pretty sure the ML-estimated fundamental band gap of Hg₃Bi₄Se₉ is 0.53 eV

Re: ML-estimated fundamental band gap of Gd₃.₇Sc₀.₃S₆
It's 2.2 eV.

The room-temperature ML-estimated lattice constant a of hexagonal Hf₅Al₂.₂₄Sn₀.₇₆ [P6₃/mcm] comes to 10.13 ångströms.

Regarding Cd₂GaCuS₄, its ML-estimated melting point T_m is 1816 kelvin.